Estimates, from a fitted model

Columns: ML-estimated Debye temperature [K]; ML-estimated enthalpy of formation from the elements [eV per atom]; ML-estimated fusion temperature [K]; ML-estimated incompressibility [gigapascals]
BaMo0.6W0.4O4 | 281 -2.7 1742 58
Ti3Fe14Si3Ir2Ru6 | 396 -0.35 1657 214
LaTi2Ca2 | 220 0.03 1121 34.6
Ag3Sr2SbO6 | 283 -1.7 1491 90
BeN6 | 332 0.33 469 20.4
Yb2BPd3 | 214 -0.75 1511 130
Zn0.04Cd0.96S | 219 -0.79 1623 61
FeSbSe | 407 -0.28 1300 101